Provenance: each value below was estimated by a machine-learned model emulating the named method, and none was calculated or measured. Some random noise has been added.

ML-estimated r²SCAN puts the segregation energy (negative when the best interface site is more stable than a site inside the semiconductor) for the Cu/SiGe (110) heterointerface hosting an extra Li atom between lattice sites (remark: an idealized interface) at -0.8 eV.
The table lists the ML-estimated r²SCAN relaxed work of separation (impurity left on the energetically preferred surface) for a layer of CuAu (101) on a substrate of B-terminated NbB$_2$ (0001) with Cl at an areal density of 11.0 nm^-2 sandwiched between them (remark: not checked against measurements) as about 0.9 J m-2.
Based on ML-estimated r²SCAN+rVV10, the impurity-modified work of separation for the Ru (0001)/baddeleyite-type HfO$_2$ (111) stack with N at an areal density of 2.1 nm^-2 between the layers (remark: this method failed a lab check: a work of adhesion's change between two substrates) is estimated at 1.4 J m-2.
If you need the pairing energy (energy released on pairing) for neutral pair from neutral constituents for O on Si's site next to interstitial B in zinc-blende SiGe (F-43m, an ordered alloy), ML-estimated HSE06 gives 3.7 eV.
ML-estimated HSE06 predicts the binding energy of the added interstitial for silicon (Si) containing the Nb_i defect attached to a vacancy decorated with four Ga on adjacent substitutional sites (remark: all defects neutral) to be 1.3 eV.
When the Zr interstitial in the interfacial region of Y/Si (110) (remark: an idealized interface) is treated with ML-estimated r²SCAN, the dopant segregation energy (best interface site relative to the semiconductor interior, negative if the interface is preferred) is -3.87 eV.
The value we adopt for the ML-estimated r²SCAN segregation energy of an extra Hf atom between lattice sites placed at the W-on-Si (110) interface (remark: an idealized interface) is -2.6 eV.
